According to ML-HSE, CsAsSe2 (Cc) has an ion-clamped dielectric constant of 4.53.
According to an ML model of a dielectric-dependent hybrid + SOC, the junction between BiInO3 and LaLu0.75Y0.25O3 grown on BaSnO3(001) (remark: this method failed a lab check) has a VBO (BiInO3 relative to LaLu0.75Y0.25O3) of 0.44 eV.
According to ML-HSE, orthorhombic Sc4NbAl5 (Immm) has an estimated Eg of 0.00 eV.
According to ML-r2SCAN+rVV10, the Os(0001)–TiC(110) interface (remark: this method failed a lab check) has a work of separation W_sep of 5.47 J/m².
According to ML-r2SCAN+rVV10, Sr3BiN(110) on top of CuAlTe2(110) (remark: this method failed a lab check) has a work of separation W_sep of 0.70 J/m².
According to ML-r2SCAN+D3, glassy Te0.38Se0.3Ge0.18As0.14 (remark: a learned potential made the glass) has an estimated bandgap energy with band tails omitted of 1.23 eV.
According to ML-r²SCAN, Ti7Zn14CO30 (R3) has a formation energy from the elements of -2.24 eV/atom.
At the ML-r2SCAN+rVV10 level, orthorhombic Ca5As2OSe (Cmc21) shows a mh* of 0.53 m_0.
At the ML-r²SCAN level, the Hf/a-SiO2 interface (remark: a learned potential made the glass) shows an unrelaxed W_sep of 3.22 J/m².
According to ML-r2SCAN+D3, amorphous As50S50 (remark: a learned potential made the glass) has a formation energy per atom of -0.03 eV/atom.
At the ML-r2SCAN+rVV10 with HSE06 band edges level, HfSiO4(100)/AlN(10-10) shows a VBO (HfSiO4 relative to AlN) of -2.14 eV.
According to ML-r2SCAN, quasi-harmonic to first order, tetragonal MnCuSi (P4/nmm) has a mean linear thermal expansion coefficient at 300 K from r2SCAN of 15.1 10⁻⁶/K.
According to ML-r2SCAN with hybrid band edges, the GaN/a-Zr0.9Mg0.1O1.9 interface (remark: a learned potential made the glass; this method failed a lab check) has a ΔEc (Zr0.9Mg0.1O1.9 minus GaN) of 1.38 eV.
According to ML-r2SCAN+rVV10, AlGaN2(100) [wurtzite (11-20)] on top of AgGaTe2(101) (remark: this method failed a lab check) has a work of separation W_sep of 0.74 J/m².
At the ML-r²SCAN level, HfPt9Zn2 (C2/m) shows a K0 of 238 GPa.
According to ML-HSE, a (100)-oriented surface of orthorhombic Au2(O2)F6 (Ibam) (from the bulk band edges) has an E_vac − E_VBM of 9.09 eV.
According to ML-r²SCAN, ScB12 on O-terminated diamond(111) has an interface energy E_int of -5.78 J/m².
According to ML-HSEsol, rhombohedral Mg13Zn13Ba2Te14Se14 (R3) has an estimated Eg of 2.51 eV.
At the ML-r2SCAN on a learned potential's paths level, La vacancy diffusion in orthorhombic La2MgFe2 (Cmmm) (path: the easiest) shows an activation barrier for hopping of 0.57 eV.
According to ML-r²SCAN, a single Sn ↔ Zr site swap in hexagonal Zr6CoSn2 (P-62m) (charge: 0) has a close anti-site pair energy of 2.12 eV.
At the ML-r²SCAN level, Cu8NiSi4B2 (P4/m) shows a K0 of 157 GPa.
According to ML-r2SCAN+rVV10, glassy Si0.92Ge0.04Ba0.04O1.96 (remark: a learned potential made the glass) has a formation energy per atom of -2.94 eV/atom.
At the ML-r2SCAN+rVV10 level, a (0001)-oriented surface of rhombohedral Sn5SbTe4 (R-3m) shows a surface energy of 0.36 J/m².
According to ML-r²SCAN, the Zr3In/a-ZrO2 interface (remark: a learned potential made the glass; this method failed a lab check) has an effective metal work function of 3.69 eV.